compound  symmetry  case  method  remark  result
(131) Bi1 Cd3 Rb1 surface  No. 63  -  ML-r²SCAN+rVV10  -  WF 3.48 eV
O8 Tl1 W2 Y1  No. 15  P at the O position  an ML model of the study of a defect (r²SCAN, against HSE06's band edges, with one trapped carrier's self-interaction removed)  further charges may be stable  formation energy of the defect with the Fermi level at mid-gap, under growth conditions that favour it 4.47 eV
CaCN<sub>2</sub>(01-12) (R-3m) covered by CoB(001) (Pnma)  -  -  ML-r²SCAN+rVV10  this method failed a lab check  work of separation 1.13 J/m2
interface between Pt<sub>2</sub>Ga<sub>3</sub> and GaN(10-10)  -  -  ML-r²SCAN with HSE06 band edges  this method failed a lab check  E<sub>c</sub> − E<sub>F</sub> at the interface 1.17 eV
crystalline Pt<sub>3</sub>Ti electrode on HfSiO<sub>4</sub>  -  -  ML-DFT (r2SCAN)  a learned potential made the glass  unrelaxed work of adhesion 1.89 J/m2
(001) Mg5 Ta4 Y1 surface  No. 123  -  ML-RPBE  -  adsorption energy of atomic oxygen at the GGA-RPBE level -2.33 eV
Ag1 Fr1 S3 Th1  No. 63  -  ML-r²SCAN+rVV10  without LO-TO splitting  highest optical phonon frequency at Γ 312 cm⁻¹
Ce3 Nd1 Sc4 Se12  No. 11  -  ML-r²SCAN and r²SCAN+rVV10  -  ion-clamped dielectric constant 8.3
As1 Ba1 Ru1  No. 129  Ba_Ru + Ru_Ba antisite pair, charge: 0  ML-DFT (r2SCAN)  -  defect formation energy E<sub>form</sub> of a closely spaced antisite pair 5.11 eV
S1 Zn1  No. 216  F at the S position  ML-r²SCAN with HSE06 band edges  further charges may be stable  (0/−1) thermodynamic transition level above the valence band edge 2.72 eV
As8 Bi7 O32 Sc1  No. 15  -  ML-DFT-PBEsol  -  formation enthalpy -1.47 eV/atom
amorphous Sb56Al31Sr13 oxide  -  -  ML-DFT (r2SCAN)  a learned potential made the glass  zero-frequency dielectric constant 12.1
Os3Pt on amorphous ZrO2  -  -  ML-DFT (r2SCAN)  a learned potential made the glass; this method failed a lab check  effective metal work function 4.66 eV
CaHfO3/BiAlxY1−xO3 (x = 0.5) heterojunction, pseudomorphic on KTaO3(001)  -  -  an ML model of a dielectric-dependent hybrid + SOC  this method failed a lab check  CBO (BiAl<sub>0.5</sub>Y<sub>0.5</sub>O<sub>3</sub> − CaHfO<sub>3</sub>) -2.24 eV
(101) Cu1 Hg4 S5 surface  No. 115  -  ML-BEEF-vdW, on RPBE's structures  -  OH adsorption energy (BEEF-vdW) 0.77 eV
NaMoBr6  P-1  -  ML-r²SCAN+U+rVV10  -  conduction-band effective mass 1.46 m_e
Au2 Ge1 La5  No. 140  -  ML-DFT (r2SCAN)  -  unscreened plasma frequency 2.11 eV
Ge1 Ni1 Se8 Y4  No. 139  -  ML-DFT (r2SCAN)  -  predicted bandgap energy 0.00 eV
B6 Ca1 O18 Sr6 Ti1  No. 148  neutral O-site vacancy, O-rich regime  ML-DFT (r2SCAN)  -  defect formation energy 5.97 eV
Mg-terminated KMgF<sub>3</sub>(001)/Re(0001) interface  -  -  ML-r²SCAN+rVV10  this method failed a lab check  work of separation 0.55 J/m2
Ca<sub>x</sub>Pb<sub>1−x</sub>TiO<sub>3</sub> (x = 0.5)/KTa<sub>x</sub>Nb<sub>1−x</sub>O<sub>3</sub> (x = 0.75) interface, coherently strained to (001)-oriented CaTiO<sub>3</sub>  -  -  an ML model of a dielectric-dependent hybrid + SOC  this method failed a lab check  VBO (Ca<sub>0.5</sub>Pb<sub>0.5</sub>TiO<sub>3</sub> − KTa<sub>0.75</sub>Nb<sub>0.25</sub>O<sub>3</sub>) 1.68 eV
amorphous Al17Te83  -  -  ML-r²SCAN+rVV10  a learned potential made the glass  ρ 5.28 g cm⁻³
amorphous Zr39Ag14Ge17Te30  -  -  ML-r²SCAN+rVV10  a learned potential made the glass  formation energy E<sub>f</sub> -0.47 eV/atom
MoP(10-11) (P-6m2) covered by ZrPtGe(100) (Pnma)  -  -  ML-r²SCAN+rVV10  this method failed a lab check  work of separation 3.93 J/m2